# Properties predicted by machine learning for known or invented materials (not simulated directly)

Compound	Symmetry	System	Theory	Remark	Result
Nb3SI3Br4	P3m1	-	ML-r2SCAN+rVV10	-	mh* 7.5 m_e
ordered K2.8Rb4.2Cl3O2	Pc	-	ML-r2SCAN+rVV10	-	formation energy per atom -1.81 eV per atom
CoRuAl3	Cmcm	-	ML-DFT (r2SCAN)	-	shear modulus μ 114 GPa
PrYMnSiF14	Cc	-	ML-r2SCAN+U	-	mh* 27.5 m_e
Ag(111) on YPO4(100) (zircon structure)	-	-	ML-r2SCAN+rVV10	this method failed a lab check	separation work 0.62 J m⁻²
Sc2Pd(SO4)2(TeO3)2	P-1	at 300 K	ML-r2SCAN+U	-	kL (no isotope scattering) 2.13 W/mK
melt-quenched amorphous 50.4Ga2O3-31.6ZrO2-18MgO (mol%)	-	-	ML-r2SCAN with HSE06's shift	a learned potential made the glass; this method failed a lab check	predicted Tauc optical gap 4.26 eV
SnO2 (stannic oxide)	P4_2/mnm	F dopant on an O site	ML-r2SCAN with HSE06 band edges	further charges may be stable	(-/0) level relative to the valence band maximum 3.28 eV
amorphous Al57Ti24Ca19 oxide	-	-	ML-DFT (r2SCAN)	a learned potential made the glass	static dielectric constant 12.3
LaGa2AuGe	I4mm	-	ML-DFT (r2SCAN)	-	shear modulus μ 34.7 GPa
ZrTiZn4	P1	(1-21) surface	ML-DFT (r2SCAN)	-	work function 4.16 eV
hexagonal lithium arsenide (10-10) on a hexagonal zinc oxide (11-20) substrate	-	-	ML-r2SCAN+rVV10 with HSE06 band edges	-	VBM of Li3As relative to ZnO 2.28 eV
hafnium nitride (100)/1L MoSSe (S side down)	-	-	ML-r2SCAN+rVV10	-	unrelaxed work of adhesion 1.66 J m⁻²
C9H11FN2O5	P2_1	-	ML-hybrid DFT (HSE06)	-	predicted energy band gap 4.80 eV
amorphous SiO2/HfO2 interface modified by an oxide layer of 75 at.% Cs and 25 at.% Sn on a cation basis	-	-	ML-DFT (r2SCAN)	a learned potential made the glass; this method failed a lab check; the HfO2 is largely crystalline	gate threshold voltage shift -1.749 V
La-doped Ni at 450 K	-	-	ML-DFT (r2SCAN)	-	Gibbs free energy of grain boundary segregation -2.20 eV
(112) CaBe2Ge2-type PrNi2As2 surface	-	-	ML-DFT (r2SCAN)	-	surface formation energy 1.00 J m⁻²
orthorhombic Ta3S2(010) grown on orthorhombic sodium magnesium fluoride (010)	-	-	ML-r2SCAN+rVV10	this method failed a lab check	ideal work of separation (W_sep) 0.30 J m⁻²
Zn3Ni15Pd4Pt2	I-4m2	-	ML-hybrid DFT (HSE06)	-	predicted energy band gap 0.00 eV
melt-quenched amorphous 42Ta2O5-36.6In2O3-21.4SnO2 (mol%)	-	-	ML-r2SCAN+rVV10	a learned potential made the glass	ρ 7.47 g/cm3
Y17Al6HfO36	P1	-	ML-DFT (r2SCAN)	-	formation energy per atom -3.69 eV per atom
YZn4In7Ge4N16	I-42m	neutral N-site vacancy, N-rich	ML-DFT (r2SCAN)	-	E_form 0.94 eV
Gd3Ag4BiS3O9	P-1	-	ML-r2SCAN+U	-	average linear thermal expansivity at T = 300 K 10.6 ppm/°C
PtCu	P4/mmm	neutral Pt-site vacancy, Pt-rich	ML-DFT (r2SCAN)	-	E_form 1.44 eV